Properties predicted by machine learning for materials that may not exist (not first-principles results).

Ge2Sb2Te5(0001)/ScVO4(100) interface / ML-r2SCAN+rVV10 with HSE06 band edges / VBO (film − the substrate) 3.8 eV
CsPbCl3(100)/KYS2(10-14) interface / ML-r2SCAN+rVV10 with HSE06 band edges / VBO (film − the substrate) 0.7 eV
Rb2O(110)/MoSe2(0001) interface / ML-r2SCAN+rVV10 with HSE06 band edges / VBO (film − the substrate) 0.5 eV
P21/m V2O5(001) on Pm-3m SrTiO3(100) / ML-r2SCAN+rVV10 with HSE06 band edges / VBO (film − the substrate) -1.8 eV
tetragonal HfO2(100)/Ba2ZnO3(010) interface, fit 3 / ML-r2SCAN+rVV10 with HSE06 band edges / VBO (film − the substrate) -1.2 eV
Th3N4(0001)/NdCuS2(001) interface / ML-r2SCAN+rVV10 with HSE06 band edges (remark: 4f levels left out) / VBO (film − the substrate) 0.2 eV
I-42d ZnGeAs2(110) on Pa-3 FeS2(100) / ML-r2SCAN+rVV10 with HSE06 band edges / VBO (film − the substrate) 1.4 eV
Rb2PtS2(011)/SrN6(001) interface / ML-r2SCAN+rVV10 with HSE06 band edges / VBO (film − the substrate) 2.9 eV
orthorhombic SrZrO3(001)/InGaZnO4(11-20) interface / ML-r2SCAN+rVV10 with HSE06 band edges / VBO (film − the substrate) -0.4 eV
Si3Ge(112) [diamond structure (110)]/RbI(100) interface / ML-r2SCAN+rVV10 with HSE06 band edges / VBO (film − the substrate) 1.9 eV
Fm-3m Mg2Ge(110) on F-43m InP(110) / ML-r2SCAN+rVV10 with HSE06 band edges / VBO (film − the substrate) 1.1 eV
Immm RbO(011) on Pn-3m Cu2O(111) / ML-r2SCAN+rVV10 with HSE06 band edges / VBO (film − the substrate) 0.5 eV
YVO4(110)/CaF2(111) interface / ML-r2SCAN+rVV10 with HSE06 band edges / VBO (film − the substrate) 1.7 eV
I4/mmm Na3PaF8(110) on Pnma NdBO3(101) / ML-r2SCAN+rVV10 with HSE06 band edges (remark: 4f levels left out) / VBO (film − the substrate) -2.8 eV
Pm-3m Sr3BiN(110) on Fd-3m Ca2Ta2O7(110) / ML-r2SCAN+rVV10 with HSE06 band edges / VBO (film − the substrate) 3.0 eV
P-4m2 AlGaAs2(100) [zincblende (110)] on F-43m AlAs(100) / ML-r2SCAN+rVV10 with HSE06 band edges / VBO (film − the substrate) 0.3 eV